* Sr2PdZn (space group P4/mmm): ML-r²SCAN Drude plasma frequency 4.6 eV
* cubic RuSi(110) on hexagonal MoTe2(0001): ML-r²SCAN+rVV10 with HSE06 band edges valence band discontinuity ΔE_v (positive if higher in RuSi) 0.5 eV
* NiW4Si5 (space group P4/mmm): ML-r²SCAN Drude plasma frequency 4.4 eV
* Ti5Nb2Mg (space group I4/mmm): ML-r²SCAN formation energy 0.1 eV atom⁻¹
* Cs2Rb4Hf2SiH18 (space group Ama2): ML-r²SCAN hole eff. mass 2.9 m_0
* Hf7Pt (space group Fm-3m): ML-r²SCAN shear modulus μ 51 GPa
* Ge12TeSe7O4 (space group C2/m): ML-r²SCAN+rVV10 estimated bandgap 0.4 eV
* TaIr/GaAs(100) Schottky junction: ML-r²SCAN interfacial energy 1.3 J m-2
* (010)-oriented InGa2P3 surface (space group Cc), from the bulk band edges: ML-HSE IP 5.6 eV
* α-In2Se3 monolayer (octahedral In down)/Td-WTe2 interface: ML-r²SCAN+rVV10 unrelaxed separation energy per unit area 0.3 J m-2
* film of tetragonal Ta2Se(001) on WC-type ZrTe(11-20): ML-r²SCAN+rVV10 (remark: this method failed a lab check) ideal work of separation 0.7 J m-2
* BaCuSi2Ge (space group I4mm): ML-r²SCAN bulk resistivity at room temperature 22 μΩ·cm